crystal	method	remark	result
β-Ga2O3/β-AlIn0.25Ga0.75O3 on β-Al0.75Ga1.25O3(010)	an ML model of a dielectric-dependent hybrid + spin-orbit coupling	this method failed a lab check	Ec(β-AlIn0.25Ga0.75O3) - Ec(β-Ga2O3) 0.61 eV
LaGaxSc1−xO3 (x = 0.25)/barium titanate heterostructure, coherently strained to (001)-oriented NdScO3	an ML model of a dielectric-dependent hybrid + spin-orbit coupling	this method failed a lab check	Ec(BaTiO3) - Ec(LaGa0.25Sc0.75O3) -2.98 eV
yttrium scandate/lead titanate heterostructure, coherently strained to (001)-oriented KNbO3	an ML model of a dielectric-dependent hybrid + spin-orbit coupling	this method failed a lab check	Ec(PbTiO3) - Ec(YScO3) -3.09 eV
K0.5Ag0.5NbO3/Sr0.5Ca0.5Hf0.25Sn0.75O3 on KNbO3(001)	an ML model of a dielectric-dependent hybrid + spin-orbit coupling	this method failed a lab check	Ec(Sr0.5Ca0.5Hf0.25Sn0.75O3) - Ec(K0.5Ag0.5NbO3) 1.84 eV
β-(InxGa1−x)2O3 (x = 0.25)/β-(AlxGa1−x)2O3 (x = 0.25) heterostructure, coherently strained to (−201)-oriented β-AlGaO3	an ML model of a dielectric-dependent hybrid + spin-orbit coupling	this method failed a lab check	Ec(β-Al0.5Ga1.5O3) - Ec(β-In0.5Ga1.5O3) 0.65 eV
LaxBi1−xScO3 (x = 0.5)/lead titanate heterostructure, coherently strained to (001)-oriented BaTiO3	an ML model of a dielectric-dependent hybrid + spin-orbit coupling	this method failed a lab check	Ec(PbTiO3) - Ec(La0.5Bi0.5ScO3) -1.20 eV
LaScxY1−xO3 (x = 0.75)/La0.5Bi0.5In0.5Y0.5O3 heterostructure, coherently strained to (001)-oriented BaZr0.5Sn0.5O3	an ML model of a dielectric-dependent hybrid + spin-orbit coupling	this method failed a lab check	Ec(La0.5Bi0.5In0.5Y0.5O3) - Ec(LaSc0.75Y0.25O3) -1.39 eV
PbHfxGe1−xO3 (x = 0.75)/SrZrxTi1−xO3 (x = 0.5) heterostructure, coherently strained to (001)-oriented CaSnO3	an ML model of a dielectric-dependent hybrid + spin-orbit coupling	this method failed a lab check	Ec(SrZr0.5Ti0.5O3) - Ec(PbHf0.75Ge0.25O3) 0.46 eV
barium titanate/CaHfxTi1−xO3 (x = 0.5) heterostructure, coherently strained to (001)-oriented PbTi0.5Ge0.5O3	an ML model of a dielectric-dependent hybrid + spin-orbit coupling	this method failed a lab check	Ec(CaHf0.5Ti0.5O3) - Ec(BaTiO3) 1.14 eV
β-Al1.25In0.5Ga0.25O3/β-In0.5Ga1.5O3 on β-Al0.5In0.25Ga1.25O3(001)	an ML model of a dielectric-dependent hybrid + spin-orbit coupling	this method failed a lab check	Ec(β-In0.5Ga1.5O3) - Ec(β-Al1.25In0.5Ga0.25O3) -0.74 eV
β-Al0.25In0.5Ga1.25O3/β-Al1.25In0.5Ga0.25O3 heterostructure, coherently strained to (−201)-oriented β-In0.25Ga1.75O3	an ML model of a dielectric-dependent hybrid + spin-orbit coupling	this method failed a lab check	Ec(β-Al1.25In0.5Ga0.25O3) - Ec(β-Al0.25In0.5Ga1.25O3) 0.64 eV
lead hafnate/KTaxNb1−xO3 (x = 0.75) heterostructure, coherently strained to (001)-oriented KTaO3	an ML model of a dielectric-dependent hybrid + spin-orbit coupling	this method failed a lab check	Ec(KTa0.75Nb0.25O3) - Ec(PbHfO3) -0.43 eV
BaTiO3/BaZr0.25Ti0.75O3 on KNbO3(001)	an ML model of a dielectric-dependent hybrid + spin-orbit coupling	this method failed a lab check	Ec(BaZr0.25Ti0.75O3) - Ec(BaTiO3) -0.05 eV
La0.5Y0.5AlO3/AgTaO3 on KTaO3(001)	an ML model of a dielectric-dependent hybrid + spin-orbit coupling	this method failed a lab check	Ec(AgTaO3) - Ec(La0.5Y0.5AlO3) -2.51 eV
PbZrxTi1−xO3 (x = 0.75)/lead metastannate heterostructure, coherently strained to (001)-oriented BaSn0.5Ge0.5O3	an ML model of a dielectric-dependent hybrid + spin-orbit coupling	this method failed a lab check	Ec(PbSnO3) - Ec(PbZr0.75Ti0.25O3) -0.44 eV
KTaxSb1−xO3 (x = 0.25)/AgTaxNb1−xO3 (x = 0.5) heterostructure, coherently strained to (001)-oriented SrTiO3	an ML model of a dielectric-dependent hybrid + spin-orbit coupling	this method failed a lab check	Ec(AgTa0.5Nb0.5O3) - Ec(KTa0.25Sb0.75O3) 0.41 eV
KxNa1−xTaO3 (x = 0.5)/calcium stannate heterostructure, coherently strained to (001)-oriented Ba0.5Sr0.5TiO3	an ML model of a dielectric-dependent hybrid + spin-orbit coupling	this method failed a lab check	Ec(CaSnO3) - Ec(K0.5Na0.5TaO3) 0.49 eV
BiGaO3/lanthanum gallate heterostructure, coherently strained to (001)-oriented Ba0.5Pb0.5SnO3	an ML model of a dielectric-dependent hybrid + spin-orbit coupling	this method failed a lab check	Ec(LaGaO3) - Ec(BiGaO3) 1.50 eV
β-(AlxIn1−x)2O3 (x = 0.75)/β-(AlxGa1−x)2O3 (x = 0.375) heterostructure, coherently strained to (001)-oriented β-Al0.75Ga1.25O3	an ML model of a dielectric-dependent hybrid + spin-orbit coupling	this method failed a lab check	Ec(β-Al0.75Ga1.25O3) - Ec(β-Al1.5In0.5O3) -0.09 eV
lead hafnate/barium titanate heterostructure, coherently strained to (001)-oriented KNbO3	an ML model of a dielectric-dependent hybrid + spin-orbit coupling	this method failed a lab check	Ec(BaTiO3) - Ec(PbHfO3) -0.37 eV
KTaxNb1−xO3 (x = 0.25)/strontium stannate heterostructure, coherently strained to (001)-oriented SrTiO3	an ML model of a dielectric-dependent hybrid + spin-orbit coupling	this method failed a lab check	Ec(SrSnO3) - Ec(KTa0.25Nb0.75O3) 1.07 eV
K0.5Na0.5Ta0.5Sb0.5O3/BaxSr1−xHfO3 (x = 0.5) heterostructure, coherently strained to (001)-oriented LSAT	an ML model of a dielectric-dependent hybrid + spin-orbit coupling	this method failed a lab check	Ec(Ba0.5Sr0.5HfO3) - Ec(K0.5Na0.5Ta0.5Sb0.5O3) 0.66 eV
Y0.5Bi0.5InO3/CaSnO3 on SrTiO3(001)	an ML model of a dielectric-dependent hybrid + spin-orbit coupling	this method failed a lab check	Ec(CaSnO3) - Ec(Y0.5Bi0.5InO3) -0.78 eV
LaAlxSc1−xO3 (x = 0.5)/SrZrxSn1−xO3 (x = 0.5) heterostructure, coherently strained to (001)-oriented LaScO3	an ML model of a dielectric-dependent hybrid + spin-orbit coupling	this method failed a lab check	Ec(SrZr0.5Sn0.5O3) - Ec(LaAl0.5Sc0.5O3) -0.02 eV
sodium tantalate/lanthanum scandate heterostructure, coherently strained to (001)-oriented SrSn0.25Ti0.75O3	an ML model of a dielectric-dependent hybrid + spin-orbit coupling	this method failed a lab check	Ec(LaScO3) - Ec(NaTaO3) 2.20 eV
Sr0.5Pb0.5Zr0.5Hf0.5O3/lead hafnate heterostructure, coherently strained to (001)-oriented SrTiO3	an ML model of a dielectric-dependent hybrid + spin-orbit coupling	this method failed a lab check	Ec(PbHfO3) - Ec(Sr0.5Pb0.5Zr0.5Hf0.5O3) -0.98 eV
BaTiO3/K0.5Ag0.5Ta0.25Nb0.75O3 on Ba0.5Sr0.5TiO3(001)	an ML model of a dielectric-dependent hybrid + spin-orbit coupling	this method failed a lab check	Ec(K0.5Ag0.5Ta0.25Nb0.75O3) - Ec(BaTiO3) -0.35 eV
β-(InxGa1−x)2O3 (x = 0.25)/β-(InxGa1−x)2O3 (x = 0.125) heterostructure, coherently strained to (001)-oriented β-Ga2O3	an ML model of a dielectric-dependent hybrid + spin-orbit coupling	this method failed a lab check	Ec(β-In0.25Ga1.75O3) - Ec(β-In0.5Ga1.5O3) 0.17 eV
β-Al0.5In0.5GaO3/β-Ga2O3 on β-Ga2O3(−201)	an ML model of a dielectric-dependent hybrid + spin-orbit coupling	this method failed a lab check	Ec(β-Ga2O3) - Ec(β-Al0.5In0.5GaO3) -0.10 eV
NaxAg1−xNbO3 (x = 0.5)/LaAlxSc1−xO3 (x = 0.5) heterostructure, coherently strained to (001)-oriented NdGaO3	an ML model of a dielectric-dependent hybrid + spin-orbit coupling	this method failed a lab check	Ec(LaAl0.5Sc0.5O3) - Ec(Na0.5Ag0.5NbO3) 3.14 eV
strontium germanate/Ca0.5Pb0.5Hf0.5Ti0.5O3 heterostructure, coherently strained to (001)-oriented Sr0.5Ca0.5HfO3	an ML model of a dielectric-dependent hybrid + spin-orbit coupling	this method failed a lab check	Ec(Ca0.5Pb0.5Hf0.5Ti0.5O3) - Ec(SrGeO3) 2.03 eV
PbSnxTi1−xO3 (x = 0.5)/potassium niobate heterostructure, coherently strained to (001)-oriented KTaO3	an ML model of a dielectric-dependent hybrid + spin-orbit coupling	this method failed a lab check	Ec(KNbO3) - Ec(PbSn0.5Ti0.5O3) -0.98 eV